Rough figures, taken from calculations and perturbed at random.

Applied to an interfacial Zn_Ge or Zn_Si defect in the Si$_{0.75}$Ge$_{0.25}$/Si(001) heterostructure (2D concentration of 1.69×10¹⁴ atoms per cm²) (remark: the alloy is an ordered stand-in), approximate HSE06 gives the segregation energy (from the interior of Si) as -0.3 eV.
With exchange and correlation described by approximate r2SCAN, the segregation energy (from the interior of In0.5Ga0.5As) for interfacial Cd occupying Ga or In lattice sites in the In$_{0.5}$Ga$_{0.5}$As/InP(001) heterostructure (2D concentration of 1.43×10¹⁴ atoms per cm²) is 0.0 eV.
This section concerns the Cl interstitial at the interface between the Si layer and the underlying Si$_{0.75}$Ge$_{0.25}$(001) (2D concentration of 0.83×10¹⁴ atoms per cm²) (remark: the alloy is an ordered stand-in), whose segregation energy (from the interior of Si0.75Ge0.25) in approximate r2SCAN is about -0.1 eV.
Property: segregation energy (from the interior of In0.25Ga0.75N); system: In$_{0.25}$Ga$_{0.75}$N on GaN(0001) with Cu incorporated interstitially at the interface (2D concentration of 0.95×10¹⁴ atoms per cm²); approximate r2SCAN value: -0.03 eV.
Property: segregation energy (from the interior of Si); system: B in place of Ge or Si at the interface of Si0.75Ge0.25 on Si(110) (0.6×10¹⁴ per cm²) (remark: the alloy is an ordered stand-in); approximate r2SCAN value: -0.12 eV.
For reference, the approximate r2SCAN segregation energy (from the interior of Si) for substitutional In on Ge or Si sites at the Ge/Si(001) interface (2D concentration of 1.69×10¹⁴ atoms per cm²) is -0.5 eV.
As for the Cu interstitial at the interface between Si$_{0.75}$Ge$_{0.25}$ and the Si(110) substrate (2D concentration of 1.19×10¹⁴ atoms per cm²) (remark: the alloy is an ordered stand-in), the segregation energy (from the interior of Si) with approximate r2SCAN comes out at about 0.05 eV.
The approximate r2SCAN segregation energy (from the interior of GaAs) for interfacial Sc occupying Ga or In lattice sites in the In$_{0.25}$Ga$_{0.75}$As/GaAs(001) heterostructure (2D concentration of 1.56×10¹⁴ atoms per cm²) is -0.28 eV.
System: an interfacial Zn_Ge or Zn_Si defect in the Si$_{0.75}$Ge$_{0.25}$/Si(001) heterostructure (2D concentration of 1.69×10¹⁴ atoms per cm²) (remark: the alloy is an ordered stand-in); functional: approximate r2SCAN; segregation energy (from the interior of Si0.75Ge0.25): about 0.07 eV.
This section concerns an interfacial B_Ge or B_Si defect in the Si$_{0.75}$Ge$_{0.25}$/Si(001) heterostructure (2D concentration of 1.69×10¹⁴ atoms per cm²) (remark: the alloy is an ordered stand-in), whose segregation energy (from the interior of Si0.75Ge0.25) in approximate r2SCAN is 0.1 eV.
With exchange and correlation described by approximate r2SCAN, the segregation energy (from the interior of Si) for S in place of Si at the interface of GaP on Si(001) (0.84×10¹⁴ per cm²) is about -0.3 eV.
At the approximate r2SCAN level, the segregation energy (from the interior of Ge) for substitutional Tl on Ge or Si sites at the Ge/Si(111) interface (2D concentration of 1.95×10¹⁴ atoms per cm²) is about 0.07 eV.
We report the approximate HSE06 segregation energy (from the interior of Si0.5Ge0.5) for an interfacial Sb_Ge or Sb_Si defect in the Si$_{0.5}$Ge$_{0.5}$/Si(110) heterostructure (2D concentration of 1.19×10¹⁴ atoms per cm²) (remark: the alloy is an ordered stand-in) as -0.03 eV.
What does approximate HSE06 give for the segregation energy (from the interior of GaN) of S in place of N at the interface of AlN on GaN(0001) (2.85×10¹⁴ per cm²)? about 0.0 eV.
Within the approximate HSE06 approximation, the segregation energy (from the interior of Si) for the Cu interstitial at the interface between Si$_{0.75}$Ge$_{0.25}$ and the Si(001) substrate (2D concentration of 1.69×10¹⁴ atoms per cm²) (remark: the alloy is an ordered stand-in) takes the value 0.04 eV.
This section concerns As in place of Ge or Si at the interface of Si0.75Ge0.25 on Si(110) (1.19×10¹⁴ per cm²) (remark: the alloy is an ordered stand-in), whose segregation energy (from the interior of Si0.75Ge0.25) in approximate HSE06 is 0.0 eV.
For a system consisting of substitutional Sn on Ge or Si sites at the Ge/Si(001) interface (2D concentration of 0.84×10¹⁴ atoms per cm²), the approximate r2SCAN segregation energy (from the interior of Si) is -0.03 eV.
